Machine-learning estimates, not calculations

Within ML-estimated r2SCAN+rVV10, P213 CoSi(110) on Fm-3m CaF2(110) (remark: this method failed a lab check: work of separation) is found to have an ideal work of separation (W_sep) of 0.52 J m⁻². Within ML-estimated r2SCAN+rVV10, a hexagonal Mg(0001)/trigonal ZrSe2(0001) stack (remark: this method failed a lab check: work of separation) is found to have an ideal work of separation (W_sep) of 0.69 J m⁻². a tetragonal Ni3P(100)/D88 Ti5Si3(10-10) stack was studied in ML-estimated r2SCAN+rVV10, where its ideal work of separation (W_sep) equals 4.67 J m⁻². Within ML-estimated r2SCAN+rVV10, a cubic TaN(100)/orthorhombic MgB7(001) stack (remark: this method failed a lab check: work of separation) is found to have an ideal work of separation (W_sep) of 2.26 J m⁻². Within ML-estimated r2SCAN+rVV10, a B2 NdZn(110)/cubic LaNi2(111) stack is found to have an ideal work of separation (W_sep) of 2.1 J m⁻². a spinel ZnCr2O4(100)/rhombohedral KDyS2(10-14) stack was studied in ML-estimated r2SCAN+rVV10, where its ideal work of separation (W_sep) equals 1.31 J m⁻². Within ML-estimated r2SCAN+rVV10, a t-ZrO2(001)/tetragonal BaMoO4(001) stack is found to have an ideal work of separation (W_sep) of 1.04 J m⁻². Within ML-estimated r2SCAN+rVV10, a CsCl-type TiRe(100)/cubic SiC2N4(100) stack (remark: this method failed a lab check: work of separation) is found to have an ideal work of separation (W_sep) of 2.17 J m⁻². Within ML-estimated r2SCAN+rVV10, P4/mmm MnPd(110) on P-4m2 Ga2AsP(100) [zincblende (110)] (remark: this method failed a lab check: work of separation) is found to have an ideal work of separation (W_sep) of 1.98 J m⁻². Within ML-estimated r2SCAN+rVV10, a half-Heusler NbFeSb(100)/rhombohedral KYS2(10-14) stack is found to have an ideal work of separation (W_sep) of 1.51 J m⁻². Within ML-estimated r2SCAN+rVV10, an orthorhombic SrSn(111)/AlB2-type ThNi2(10-11) stack is found to have an ideal work of separation (W_sep) of 1.57 J m⁻². a trigonal HfS2(0001)/tetragonal MgH2(110) stack was studied in ML-estimated r2SCAN+rVV10, where its ideal work of separation (W_sep) equals 0.25 J m⁻². Within ML-estimated r2SCAN+rVV10, an orthorhombic V3B4(001)/tetragonal Sr3SiO5(101) stack (remark: this method failed a lab check: work of separation) is found to have an ideal work of separation (W_sep) of 1.67 J m⁻². a tetragonal Nb3Si(110)/tetragonal Ta5Ge3(110) stack was studied in ML-estimated r2SCAN+rVV10, where its ideal work of separation (W_sep) equals 4.97 J m⁻². Within ML-estimated r2SCAN+rVV10, a FeB-type TiB(101)/rhombohedral KErTe2(0001) stack (remark: this method failed a lab check: work of separation) is found to have an ideal work of separation (W_sep) of 1.04 J m⁻². a CsCl-type TiTc(110)/bcc Cs(111) stack was studied in ML-estimated r2SCAN+rVV10, where its ideal work of separation (W_sep) equals 0.76 J m⁻². Pm-3m TmTl(100) on Fm-3m DyH2(111) was studied in ML-estimated r2SCAN+rVV10, where its ideal work of separation (W_sep) equals 1.8 J m⁻². Within ML-estimated r2SCAN+rVV10, an orthorhombic BaZnF4(010)/cubic Na2Se(111) stack is found to have an ideal work of separation (W_sep) of 0.47 J m⁻². a hexagonal close-packed Os(10-10)/monoclinic Nb6C5(021) stack was studied in ML-estimated r2SCAN+rVV10, where its ideal work of separation (W_sep) equals 4.18 J m⁻². a tetragonal Mo5Si3(100)/α-V3S(110) stack was studied in ML-estimated r2SCAN+rVV10, where its ideal work of separation (W_sep) equals 4.22 J m⁻². a H-phase Ti2AlN(0001)/orthorhombic InI(111) stack was studied in ML-estimated r2SCAN+rVV10 (remark: this method failed a lab check: work of separation), where its ideal work of separation (W_sep) equals 1.82 J m⁻². a hexagonal Nb2GaC(0001)/cubic SnTe(111) stack was studied in ML-estimated r2SCAN+rVV10 (remark: this method failed a lab check: work of separation), where its ideal work of separation (W_sep) equals 2.92 J m⁻². Within ML-estimated r2SCAN+rVV10, a NaCl-type PaN(111)/cubic LaPb3(111) stack is found to have an ideal work of separation (W_sep) of 2.34 J m⁻². Within ML-estimated r2SCAN+rVV10, a tetragonal NbP(001)/tetragonal CuAu(110) stack is found to have an ideal work of separation (W_sep) of 3.67 J m⁻².